# Neural-network predictions (not simulated directly)

[ML-r2SCAN meta-GGA] amorphous Ta₀.₇Si₀.₁₆B₀.₀₇P₀.₀₇O₂.₃₅ (remark: a learned potential made the glass): static k value = 12.9
[ML-HSE06 hybrid DFT] LaSiF₇ in No. 14: estimated band gap E_g = 9.58 eV
[ML-r2SCAN+rVV10] amorphous Ga₀.₇₂In₀.₂₁Hf₀.₀₇O₁.₅₄ (remark: a learned potential made the glass): Young's modulus (Y) = 119 GPa
[ML-r2SCAN, quasi-harmonic to first order] magnesium orthogermanate in No. 122: r2SCAN-calculated average linear thermal expansivity at T = 300 K = 1.3 ppm/K
[ML-r2SCAN meta-GGA] amorphous Y₀.₄₅Si₀.₂₇Sc₀.₂₈O₁.₆₄ (remark: a learned potential made the glass): ΔE_f = -3.47 eV/atom
[ML-r2SCAN meta-GGA] YSb–O-terminated diamond(001) interface: interfacial energy σ = -3.98 J m⁻²
[ML-r2SCAN+U] RbTlV₂O₇ in No. 13, (11-2) slab, from the bulk band edges: E_vac − E_VBM = 7.60 eV
[ML-r2SCAN+rVV10] ThN(100) (Fm-3m) deposited on BeAl₂O₄(100) (Pnma) (remark: this method failed a lab check): work of separation = 2.13 J m⁻²
[ML-r2SCAN meta-GGA] Pd on ZnO(0001): interfacial energy σ = 1.33 J m⁻²
[ML-HSE06 hybrid DFT] ZnMnAl4Se8 in P-4: estimated band gap E_g = 3.36 eV
[ML-r2SCAN+rVV10 with HSE06 band edges] Cs2BeTe2 in Ibam, interstitial H, in the growth that favours it most (remark: further charges may be stable): defect formation energy E^f for a mid-gap Fermi level = 1.55 eV
[ML-HSE06 hybrid DFT] Mg₅₆Ge₇CN₄₈ in No. 22: estimated band gap E_g = 2.38 eV
[ML-HSE06 hybrid DFT] Na₂H₂Se in No. 15, (111) slab, from the bulk band edges: E_vac − E_VBM = 5.03 eV
[ML-r2SCAN with HSE06's shift] amorphous zirconium silicon strontium hafnium oxynitride (Zr₀.₆₉Si₀.₁₈Sr₀.₀₈Hf₀.₀₅O₁.₁₂₆N₀.₅₃) (remark: a learned potential made the glass; this method failed a lab check): estimated Tauc gap energy E_T = 3.58 eV
[an ML model of a learned potential] amorphous Ga₀.₅₆P₀.₂₃Ge₀.₂₁: mass density (ρ) = 4.50 g/cc
[ML-HSE06 with spin-orbit coupling where it matters, over all directions] Ga5AsSe3S2 in P4mm: electron band mass = 0.31 mₑ
[ML-r2SCAN meta-GGA] YB₁₂–CdZnTe₂(001) interface: interfacial energy σ = 1.59 J m⁻²
[ML-r2SCAN with HSE06 band edges] PtSn–InAs(001) interface (remark: this method failed a lab check): n-type Schottky barrier = -0.33 eV
[an ML model of a dielectric-dependent hybrid with spin–orbit coupling] PbHfO₃/Sr₀.₅Ba₀.₅HfO₃ heterojunction, strained to BaTiO₃ (001) (remark: this method failed a lab check): valence band offset of PbHfO₃ with respect to Ba₀.₅Sr₀.₅HfO₃ = 1.18 eV
[ML-r2SCAN+rVV10 with HSE06 band edges] HfSiS/WSSe monolayer (S side down) junction (remark: this method failed a lab check): n-type Schottky barrier = 0.79 eV
[ML-r2SCAN meta-GGA] Y4GeSe3 in I4/mmm, neutral Se vacancy, Se-rich: defect formation enthalpy ΔH_f = 4.67 eV
[ML-r2SCAN+U] Cs2RbCeF6 in P21/c: electron band mass = 0.57 mₑ
[ML-r2SCAN+rVV10 with HSE06 band edges] Ba₂SnO₄(001) (I4/mmm)/Ge(100) (Fd-3m) heterojunction, lattice match 3: valence band offset of Ba₂SnO₄ with respect to Ge = -3.59 eV
[ML-r2SCAN meta-GGA] Ta6Fe2CoPtRh6 in P-1: shear modulus μ = 86 GPa
[ML-r2SCAN meta-GGA] Cd₃Ga₁₂Sb₂As₁₂S₆ in No. 2, temperature: 300: lattice contribution to the thermal conductivity at 300 K (directional average, single isotope per element, r2SCAN + BTE) = 5.4 W m-1 K-1
[ML-DFT (PBEsol)] Ti₂RuFe in No. 225, (111) slab: surface energy = 3.20 J m⁻²
[ML-r2SCAN meta-GGA] Be2ZrC2 in P63/mmc, (0001) surface: E_vac − E_VBM = 3.73 eV
[ML-r2SCAN meta-GGA] bcc molybdenum, dilute Se impurity: impurity solution energy relative to its pure element = 1.50 eV
[ML-r2SCAN+rVV10] amorphous Ge₀.₃₇Se₀.₃₂W₀.₃₁ (remark: a learned potential made the glass): Young's modulus (Y) = 71 GPa
[ML-r2SCAN+rVV10 with HSE06 band edges] PdTe₂/MoSSe monolayer (Se side down) junction (remark: this method failed a lab check): n-type Schottky barrier = 1.09 eV
[ML-r2SCAN with HSE06's shift] amorphous Se₀.₄₁Te₀.₃₆Ge₀.₂₃ (remark: a learned potential made the glass; this method failed a lab check): estimated Tauc gap energy E_T = 1.03 eV
[ML-r2SCAN+rVV10] Fm-3m KF(100) on Fd-3m Si(100) (remark: this method failed a lab check): work of separation = 0.44 J m⁻²